A machine-learned model estimated all of the following values to approximate the stated functional; they are not calculations or measurements. Some random noise has been added.

In the surrogate r2SCAN description of a single Sn atom replacing Si at the plane of contact between HfH2 and Si(001) (remark: an idealized interface), the interfacial dopant segregation energy is about -0.2 eV.
Here the interfacial segregation energy for Sn at a site normally held by Ge sitting between the HfGe film and the Ge(110) surface (remark: an idealized interface) is given by surrogate r2SCAN as -0.60 eV.
At the surrogate r2SCAN level, the segregation energy per dopant atom for a substitutional In atom at the plane of contact between amorphous Sc0.9Si0.1O1.55 and Ge(001) (remark: an idealized interface; a learned potential made the glass) is about -0.3 eV.
When interstitial B at the junction of Co and Si(001) (remark: an idealized interface) is treated with surrogate r2SCAN, the bulk-to-interface transfer energy (dopant energy at the best interface site minus that in the semiconductor) is -3.7 eV.
Next is a substitutional Mg atom at the interface between Ni5Ga3 and Si(111) (remark: an idealized interface), where surrogate r2SCAN puts the bulk-to-interface transfer energy (dopant energy at the best interface site minus that in the semiconductor) at about -2.7 eV.
